Estimated by a model fitted to DFT

InTaO4(010) [P2/c] on BeSiN2(010) [Pna21] by ML-predicted r2SCAN+rVV10 → separation work 2.55 J/m^2
LaZn5(10-10) [P6/mmm] on ZnSe(110) [F-43m] by ML-predicted r2SCAN+rVV10 (remark: this method failed a lab check: work of separation) → separation work 1.62 J/m^2